These calculated values have been blurred a little, so none is exact

wurtzite ZnO, vacant zinc site next to a vacancy on the zinc site / approximate HSE06 (remark: v_Zn–v_Zn(-4) may not be converged) / binding energy (attraction positive) for v_Zn(-2) + v_Zn(-2) → v_Zn–v_Zn(-4) -1.5 eV
bixbyite In2O3, Al_In-Ga_In pair / approximate HSE06 / binding energy for E_F pinned at mid-gap -0.1 eV
AlAs (F-43m), Au interstitial in the -1 charge state, zinc-blende / approximate r2SCAN / long-range migration barrier (in all three dimensions) 1.1 eV
C-type Y2O3, Zr in place of one Y atom beside a Zr_Y substitution / approximate HSE06 / -1/-2 level below the conduction band minimum -0.01 eV
monoclinic HfO2 (P21/c), Lu on Hf's site next to W on Hf's site / approximate HSE06 / binding energy when E_F lies at mid-gap 0.75 eV
zinc-blende GaAs (F-43m), complex of arsenic in place of one gallium atom and zinc substituting for gallium / approximate HSE06 / E_B (neutral) 0.82 eV
wurtzite GaN, oxygen on the nitrogen site beside oxygen on the nitrogen site / approximate HSE06 / binding energy with the Fermi level at mid-gap -0.45 eV
zinc-blende GaSb, -3 state of the Y_Ga-V_Ga pair / approximate HSE06 (remark: The lowest form's or the saddle's largest moves, in the smaller cell and then in HSE06, add up to over 0.8 Å, so HSE06's value is less sure) / hopping barrier for long-range diffusion (in all three dimensions) 1.69 eV
GeO2 (P42/mnm), 0 state of C_O with a neighbouring V_O, rutile, unpaired electrons: 2 / approximate r2SCAN (remark: In HSE06 the form with 0 unpaired electrons is 0.08 eV lower, and its own barrier is 2.84 eV) / long-range migration barrier (in all three dimensions) 2.81 eV
ZrSiO4 (I41/amd), N on O's site next to P on Si's site / approximate HSE06 (remark: some electrons of P_Si(-3) may be the host's own) / binding energy (positive if they attract) (Fermi level at the host's own trapped electron's level) -0.28 eV
α-Al2O3, Cl_O substitution paired with substitutional N on the O sublattice / approximate HSE06 / charge-neutral pair binding energy 5.31 eV
WSe2, Sn_int in charge state +2, bulk 2H / approximate HSE06 (remark: r2SCAN's barrier changed by -0.26 eV from the smaller supercell to the larger, so it may not be converged in the cell's size) / migration barrier (within the (0 0 1) plane) 1.74 eV
wurtzite AlN (P63mc), single Ca atom replacing Al and Ca occupying one Al site side by side / approximate HSE06 / E_B (neutral) -0.33 eV
bulk hexagonal BN, nearest-neighbor pair of substitutional Si on the B sublattice and substitutional N on the B sublattice / approximate HSE06 / binding energy associated with N_B(+1) + Si_B(+1) → N_B–Si_B(+2) -0.84 eV
4H-SiC, titanium on the silicon site next to a nitrogen atom at an interstitial site / approximate HSE06 (remark: Ti_Si–N_i can rearrange into a lower defect) / E(+1/0) − E_VBM 1.01 eV
silicon, nearest-neighbour pair of a single P atom replacing Si and Ga on the Si sublattice / approximate HSE06 / binding energy of the pair in charge state 0 0.88 eV
MgO (Fm-3m), nearest-neighbor pair of a H atom at an interstitial site and a H interstitial / approximate HSE06 / ε(0/-2) referenced to the valence band edge 5.72 eV
β-Si3N4 (P63/m), Ti replacing a Si atom beside Al in place of one Si atom / approximate HSE06 / energy gain upon Al_Si(-1) + Ti_Si(-1) → Al_Si–Ti_Si(-2) -0.72 eV
monoclinic ZrO2, Ga_Zr substitution next to a F_i interstitial / approximate HSE06 (remark: F_i can rearrange into a lower defect) / binding energy (positive if they attract) (Ga_Zr(-1) + F_i(-1) → Ga_Zr–F_i(-2)) 0.1 eV
C (Fd-3m), interstitial H diffusion, diamond-cubic, charge -1 / approximate HSE06 / migration barrier (in all three dimensions) 2.85 eV
Pt (Fm-3m), vacancy-mediated In diffusion, fcc, on Pt's site, paired with a vacancy of Pt / approximate r2SCAN / long-range migration barrier (in all three dimensions) 1.37 eV
alpha-quartz SiO2, Al-on-Si substitution immediately neighbouring a single F atom replacing O / approximate HSE06 / thermodynamic charge transition level (0/-2) from the valence band 7.1 eV
germanium, Sb_Ge-Si_Ge complex / approximate HSE06 / charge-conserving binding energy for Sb_Ge(+1) + Si_Ge(0) → Sb_Ge–Si_Ge(+1) -0.15 eV
rutile SnO2, Sb on Sn's site next to a vacancy of Sn / approximate HSE06 (remark: the host may rearrange around Sb_Sn–v_Sn(0); Sb_Sn–v_Sn can rearrange into a lower defect; v_Sn(0) can rearrange into a lower defect; the host may rearrange around v_Sn(0); v_Sn can rearrange into a lower defect) / binding energy in the neutral charge state 2.42 eV